Surrogate-model predictions

Formula	Method	Remark	Work of separation [J/m²]
Pm-3m NdZn (100) on Cmcm Zr3AlN (021)	ML-r²SCAN+rVV10	-	2.84
Im-3m Mo (110) on Pm-3m SrMg (100)	ML-r²SCAN+rVV10	-	2.26
C2/m NbTe2 (10-1) on P4132 Nb3Al2C (100)	ML-r²SCAN+rVV10	-	1.7
P-421c Pd4S (100) on P42/mnm IrO2 (100)	ML-r²SCAN+rVV10	-	2.26
P4/nmm TaMoN (001) on Fm-3m LaP (100)	ML-r²SCAN+rVV10	this method failed a lab check: work of separation	1.33
P21/c Co2Al9 (001) on Fm-3m Au (111)	ML-r²SCAN+rVV10	-	2.79
P213 RhSi(110) on C2/m Ni3Sn4(001)	ML-r²SCAN+rVV10	-	2.22
P63/mcm Nb5N6 (10-10) on P-6m2 MoP (10-10)	ML-r²SCAN+rVV10	-	3.12
Pm-3m YbHg (110) on Pnma TcP3 (100)	ML-r²SCAN+rVV10	this method failed a lab check: work of separation	2.11
I4/mcm TiSb2 (110) on Pm-3n V3Si (111)	ML-r²SCAN+rVV10	-	3.09
R-3c AlF3 (11-20) on P3121 GeO2 (01-11)	ML-r²SCAN+rVV10	-	1.32
Pnma SrHfO3(010) on P4/nmm PbClF(001)	ML-r²SCAN+rVV10	-	0.75
I4/mcm Mo5Si3(101) on R-3m PdCoO2(0001)	ML-r²SCAN+rVV10	-	5.44
Pm-3m YAg (110) on Imm2 Cu2SnTe3 (010)	ML-r²SCAN+rVV10	-	1.68
Cmcm HfGe2(010) on P-31c Ti6O(10-10)	ML-r²SCAN+rVV10	-	3.63
Im-3m Cr (111) on Pm-3m LaZn (110)	ML-r²SCAN+rVV10	-	2.48
Fm-3m NiSi2(110) on R-3c PrAlO3(10-14)	ML-r²SCAN+rVV10	this method failed a lab check: work of separation	1.24
Fm-3m SrS (100) on P63/m Si3N4 (10-10)	ML-r²SCAN+rVV10	-	1.36
Fm-3m Co2MnGa (110) on Im-3m Na (100)	ML-r²SCAN+rVV10	-	1.28
F-43m ZnSe (110) on I-42d ZnSnAs2 (110)	ML-r²SCAN+rVV10	-	1.23
P4/mbm V3B2 (110) on P63/mmc AlTi4N3 (0001)	ML-r²SCAN+rVV10	-	5.78
P2/c ZnWO4 (010) on Pnma Ca2Ge (001)	ML-r²SCAN+rVV10	-	1.47
Fd-3m Bi2Ir2O7(110) on P21/m ZrS3(001)	ML-r²SCAN+rVV10	this method failed a lab check: work of separation	0.99
P-6m2 MoP (10-10) on P3121 GeO2 (10-11)	ML-r²SCAN+rVV10	this method failed a lab check: work of separation	1.29